Estimated by a model fitted to DFT

Crystal  Space group  Case  Functional  Result
α-Al2O3  R-3c  Cl on O's site next to Ge on Al's site  ML-DFT-HSE06  association energy (positive if bound) for (Cl_O-Ge_Al) (q = -1) formed from Cl_O (q = +1) + Ge_Al (q = -2) 1.74 eV
4H-silicon carbide  P6_3mc  substitutional Se impurity at the C site next to a substitutional Mg impurity at the Si site (Se_C–Mg_Si)  estimated DFT-HSE06  association energy (positive if bound) for (Mg_Si-Se_C) (q = 0) formed from Mg_Si (q = -2) + Se_C (q = +2) 2.67 eV
ferroelectric orthorhombic hafnium oxide  -  Be interstitial defect next to a substitutional Fe impurity at the Hf site (Be_i–Fe_Hf)  ML-estimated DFT-HSE06  association energy (positive if bound) for (Fe_Hf-Be_i) (q = -2) formed from Fe_Hf (q = -2) + Be_i (q = 0) 0.55 eV